Calculated results with some random noise added

[approximate HSE06] polar orthorhombic HfO2, Ti_Hf substitutional defect next to an extra O atom between lattice sites: distance of the -3/-4 level below the conduction band = 0.77 eV